Estimated by a model fitted to DFT

1. TaIr$_{3}$(100) on Al(110): ML-r²SCAN+rVV10 interface separation energy 5.68 J/m^2
2. I4/m Nb5Te4(110) on I4/mmm Bi2O2Te(112): ML-r²SCAN+rVV10 (remark: this method failed a lab check: work of separation) interface separation energy 0.74 J/m^2
3. Fm-3m GeTe(110) on Pbcn CaB2O4(001): ML-r²SCAN+rVV10 interface separation energy 0.35 J/m^2
4. NdBO$_{3}$(011) on SiS$_{2}$(100): ML-r²SCAN+rVV10 interface separation energy 0.28 J/m^2